compound; space group; case; method; remark; result
Hf(HPO3)2; P-3m1, trigonal; -; ML-r²SCAN+rVV10; -; average electron effective mass 1.01 mₑ
Ca2BeAs2; Cmc2_1, orthorhombic; -; ML-DFT-HSE06; -; predicted electronic band gap 1.28 eV
Bi2CdO4; P2/c, monoclinic; -; ML-DFT-r2SCAN; -; electronic dielectric constant 5.07
Sr3Sc2Ag12Pd20; P63mc; -; ML-DFT-r2SCAN; -; incompressibility 115 GPa
(041)-oriented GdAuGa2 surface; Cmcm, orthorhombic; -; ML-DFT-r2SCAN; -; E_vac − EF 3.78 eV
In0.1875Al0.625Ga0.1875N/GaN heterostructure, coherently strained to (0001)-oriented Al0.0625Ga0.9375N; -; -; ML-HSE06 + spin-orbit coupling; this method failed a lab check; conduction band offset ΔEc (positive if lower in In0.1875Al0.625Ga0.1875N) -0.15 eV
NaNdS2; R-3m, rhombohedral; -; ML-r²SCAN+rVV10; -; modulus of rigidity (G) 30.3 GPa
glassy arsenic-tellurium-selenium (20 at.% As, 20 at.% Te and 60 at.% Se); -; -; ML-r²SCAN+rVV10; a learned potential made the glass; ΔE_form 0.03 eV/atom
ZrCu5 on AlGaN2(000-1); -; -; ML-r²SCAN with HSE06 band edges; this method failed a lab check; electron Schottky barrier 1.95 eV
Na2Tl2Zn3MoO10; P-1, triclinic; -; ML-DFT-HSE06; -; predicted electronic band gap 2.39 eV
Y4FeCu16Ni3; I-4m2, tetragonal; -; ML-MS2; -; formation energy -0.17 eV/atom
La (lanthanum); P6_3/mmc, hexagonal; dilute solid solution of copper; ML-DFT-r2SCAN; -; enthalpy of dissolution of the solute from its elemental form 0.44 eV
ZrSi on H-terminated diamond(111); -; -; ML-r²SCAN with HSE06 band edges; this method failed a lab check; electron Schottky barrier 4.34 eV
BiZnSiS4; P4/nnc, tetragonal; -; ML-DFT-r2SCAN; without LO-TO splitting; highest-frequency Γ mode without LO–TO splitting 546 cm-1
SrS3 (strontium trisulfide); P-42_1m, tetragonal; bromine replacing sulfur; ML-DFT-HSE06; further charges may be stable; transition level ε(0/+1) measured from the VBM 0.83 eV
RbSi; I41/acd; -; ML-DFT-r2SCAN; -; modulus of rigidity (G) 9.5 GPa
LiNbWO6; P1, triclinic; -; ML-DFT-r2SCAN; without LO-TO splitting; highest-frequency Γ mode without LO–TO splitting 965 cm-1
C13H16N4O7; P-1, triclinic; hydrogen diffusion via vacancies, ion charge: 3, path: the easiest; ML-r²SCAN on a learned potential's paths; -; migration energy ΔEm 0.70 eV
TmMg7Al3B19; P6/mmm; (11-20) surface; ML-DFT-PBEsol; -; E_vac − EF 3.96 eV
(11-20)-oriented Ir3Al7N10 surface; R3m, rhombohedral; -; ML-DFT-r2SCAN; -; ionization potential (IP) 4.60 eV
Ba3Mg4Pt4; Immm, orthorhombic; -; ML-DFT-r2SCAN; -; formation energy -0.75 eV/atom
K3HgZn2F9; P-3m1, trigonal; -; ML-DFT-r2SCAN; -; average electron effective mass 0.53 mₑ
Sr2Cu4Zn5; C2/m, monoclinic; -; ML-DFT-r2SCAN; -; resistivity ρ at 300 K 25.7 μΩ cm
glassy Te0.68Ag0.12Sb0.1S0.1; -; -; an ML model of a learned potential; -; volumetric mass density 5.68 g cm⁻³
MgBeH4; I4_1/amd, tetragonal; -; ML-r²SCAN+rVV10; -; predicted electronic band gap 4.38 eV
a-Ga0.9Sm0.1O1.5/GaN; -; -; ML-r²SCAN with hybrid band edges; "a learned potential made the glass; this method failed a lab check; 4f levels left out"; conduction band offset ΔEc (positive if lower in GaN) 0.53 eV
BaTiO3/SrTi0.25Hf0.75O3 heterostructure, coherently strained to (001)-oriented LaInO3; -; -; an ML model of a dielectric-dependent hybrid + spin-orbit coupling; this method failed a lab check; conduction band offset ΔEc (positive if lower in BaTiO3) 1.14 eV
CsSrUCl6; P-31c, trigonal; -; ML-r²SCAN+U; -; formation energy -2.46 eV/atom
RbNa2Nb4TlBiBr17; C2, monoclinic; -; ML-r²SCAN+rVV10; -; formation energy -1.21 eV/atom
(211)-oriented V3Sn surface; Pm-3n, cubic; -; ML-DFT-r2SCAN; -; E_vac − EF 4.13 eV
Cr6Ga4Ge3B; I4, tetragonal; -; ML-DFT-r2SCAN; -; formation energy -0.02 eV/atom
Fe6Ge5; P21/m; (101) surface; ML-RPBE; -; RPBE adsorption energy of H -0.54 eV